Surrogate-model predictions

According to estimated HSE06, the La_Hf substitutional defect as a nearest neighbour of Ga occupying one O site in hafnon, HfSiO4 has a binding energy (positive if they attract) (Fermi level at mid-gap) of 0.54 eV.
According to estimated HSE06, fluorine on the oxygen site paired with zirconium replacing an aluminum atom in θ-Al2O3 has a binding energy of the complex formed via F_O(+1) + Zr_Al(+1) → F_O–Zr_Al(+2) of -0.6 eV.
According to ML-predicted HSE06, interstitial Co next to interstitial N in monoclinic HfO2 has a binding energy (Fermi level at mid-gap) of 1.18 eV.
According to ML-predicted HSE06, a nearest-neighbor pair of a Na atom at an interstitial site and a C atom occupying a Si site in 4H-SiC has a binding energy evaluated at the valence band's top of 0.33 eV.
According to ML-estimated HSE06, an extra, interstitial Li atom beside a F interstitial in bixbyite In2O3 (Ia-3) has an energy gain upon F_i(0) + Li_i(+1) → F_i–Li_i(+1) of 0.26 eV.
At the surrogate HSE06 level, F on O's site next to interstitial Cr in rock-salt MgO shows a binding energy (positive if they attract) (F_O(+1) + Cr_i(+2) → F_O–Cr_i(+3)) of -0.85 eV.
According to estimated HSE06, the F_i-Ni_i complex in CaF2 (Fm-3m) has a neutral complex dissociation energy of 4.09 eV.
According to ML-HSE06, the nearest-neighbour configuration of Zn occupying one Al site and the Cl-on-N substitution in wurtzite AlN has a binding energy (positive if they attract) (Cl_N(0) + Zn_Al(-1) → Cl_N–Zn_Al(-1)) of 0.82 eV.
At the estimated HSE06 level, the Pd_Ge-Sn_Ge complex in germanium shows a binding energy (positive if they attract) (Fermi level at the valence band's top) of 0.16 eV.
At the surrogate HSE06 level, a complex of Ba at a site normally held by Zr and C on the O sublattice at nearest-neighbour separation in HfZrO4 (Pc) (an ordered alloy) shows a fixed-charge binding energy for Ba_Zr(-2) + C_O(0) → Ba_Zr–C_O(-2) of 0.98 eV.
At the ML-predicted HSE06 level, a complex of germanium on the titanium site and tin replacing a titanium atom in anatase TiO2 shows an energy released by the reaction Ge_Ti(0) + Sn_Ti(0) → Ge_Ti–Sn_Ti(0) of 0.02 eV.
According to surrogate HSE06, the nearest-neighbour configuration of Re on the Ga sublattice and Y occupying one Ga site in monoclinic Ga2O3 has a reaction energy gain for Re_Ga(+2) + Y_Ga(0) → Re_Ga–Y_Ga(+2) of 0.06 eV.
At the estimated HSE06 level, a complex of a Zn_Cd substitution and a hydrogen interstitial in zinc-blende CdTe shows a pair binding energy at total charge +1 of 0.24 eV.
At the ML-HSE06 level, the Cu_B-Be_i pair in hexagonal BN shows a binding energy (positive if they attract) (Cu_B(-2) + Be_i(+2) → Cu_B–Be_i(0)) of 4.79 eV.
At the ML-predicted HSE06 level, the Si_Ga-V_Zn complex in InGaZnO4 (P2/m) (an ordered alloy) shows a binding energy (positive if they attract) (Fermi level at the valence band's top) of -0.04 eV.
According to estimated HSE06, an extra, interstitial hydrogen atom beside lanthanum at an indium site in zinc-blende InP has a binding energy of the pair in charge state -1 of 0.25 eV.
At the ML-predicted HSE06 level, an interstitial Na atom immediately neighbouring the O-on-N substitution in sinoite (Si2N2O) shows an association energy for O_N(-1) + Na_i(+1) → O_N–Na_i(0) of 1.93 eV.
At the estimated HSE06 level, a single Sr atom replacing W in the first coordination shell of the W vacancy in tungstenite (WS2) (P63/mmc) shows a defect-pair binding energy for Sr_W(-1) + v_W(-1) → Sr_W–v_W(-2) of 2.02 eV.
At the ML-estimated HSE06 level, the nearest-neighbour pair of the Ti-on-Ga substitution and Sn on the Ga sublattice in wurtzite GaN shows an association energy for Sn_Ga(+1) + Ti_Ga(+1) → Sn_Ga–Ti_Ga(+2) of -0.42 eV.
According to ML-predicted HSE, a defect pair of interstitial vanadium and N at the As position in zinc blende BAs has a complex binding energy for N$_{As}^{0}$ + vanadium$_{i}^{0}$ -> (N$_{As}$–vanadium$_{i}$)$^{0}$ (positive if bound) of 1.28 eV.
At the ML-predicted HSE06 level, the C_O-Zr_Si pair in zircon (ZrSiO4) shows a binding energy (Fermi level at the valence band's top) of 0.72 eV.
At the ML-HSE06 level, one Ag atom in place of a host Si atom with Ga at a site normally held by Si as its nearest neighbour in silicon shows an equilibrium binding energy at the conduction band's bottom of 0.29 eV.
According to estimated HSE06, Zn on Si's site next to a vacancy of Si in α-quartz SiO2 has a defect-pair binding energy for Zn_Si(-1) + v_Si(0) → Zn_Si–v_Si(-1) of 2.15 eV.
According to surrogate HSE06, the I_O-N_O complex in wurtzite ZnO (P63mc) has a pair binding energy for a Fermi level at the conduction band's bottom of 0.59 eV.
At the ML-HSE06 level, carbon in place of one copper atom beside barium replacing a copper atom in cuprite Cu2O shows a charge-neutral pair binding energy of 1.68 eV.
According to surrogate HSE06, Sc at a Zr site next to an extra, interstitial Be atom in monoclinic ZrO2 has a fixed-charge binding energy for Sc_Zr(-1) + Be_i(0) → Sc_Zr–Be_i(-1) of 0.21 eV.
At the ML-estimated HSE06 level, P on the N site paired with S on the N site in β-Si3N4 shows an energy released by the reaction P_N(-2) + S_N(-1) → P_N–S_N(-3) of 0.2 eV.
According to estimated HSE06, K in place of one La atom beside Cu replacing an Al atom in rhombohedral LaAlO3 (R-3c) has a reaction energy gain for Cu_Al(0) + K_La(-1) → Cu_Al–K_La(-1) of 0.52 eV.
At the ML-estimated HSE06 level, substitutional N on the O sublattice paired with N replacing an O atom in α-SnO shows a binding energy (positive if they attract) (between neutral defects) of 0.56 eV.
At the ML-HSE06 level, the Ca-on-Sn substitution as a nearest neighbour of substitutional B on the Sn site in rutile SnO2 shows a neutral binding energy of 1.69 eV.
At the estimated HSE06 level, the 1NN complex of an interstitial Na atom with the Ge_Y substitutional defect in cubic Y2O3 shows a defect-pair binding energy for Ge_Y(-1) + Na_i(+1) → Ge_Y–Na_i(0) of 0.73 eV.
At the estimated HSE06 level, a silicon atom occupying a cerium site paired with a beryllium atom at an interstitial site in fluorite CeO2 shows a binding energy (positive if they attract) (Si_Ce(0) + Be_i(0) → Si_Ce–Be_i(0)) of 1.3 eV.